# Predictions of a model fitted to DFT for possibly hypothetical materials

ML-r2SCAN+U predicts that Tl2NiIrO6 in P63mc has a formation enthalpy of -0.90 eV atom⁻¹.
ML-r²SCAN gives La3Mg7Ga4 in C2/m a formation enthalpy of -0.40 eV atom⁻¹.
ML-r²SCAN gives Ba6AuSb in P-31c a formation enthalpy of -0.57 eV atom⁻¹.
ML-r2SCAN+U gives CaB2VO6 in P-1 a formation enthalpy of -2.83 eV atom⁻¹.
ML-HSEsol gives NaNb2O4 in Pmmn a formation enthalpy of -2.51 eV atom⁻¹.
ML-r²SCAN gives PdCoSeS3 in P21 a formation enthalpy of -0.37 eV atom⁻¹.
ML-r²SCAN gives La5Pd2Ge in I4/mcm a formation enthalpy of -0.68 eV atom⁻¹.
ML-r²SCAN predicts that Ba8SrAl4N in I4/m has a formation enthalpy of -0.25 eV atom⁻¹.
ML-r2SCAN+U gives LaBi3Pd4O12 in Pm a formation enthalpy of -1.26 eV atom⁻¹.
ML-r2SCAN+rVV10 predicts that Cs2Nd2Se3S in R-3m has a formation enthalpy of -2.08 eV atom⁻¹.
ML-r²SCAN gives Pt2HfO6 in Pm a formation enthalpy of -1.63 eV atom⁻¹.
ML-PBE0 gives Zr15MgO32 in P1 a formation enthalpy of -3.47 eV atom⁻¹.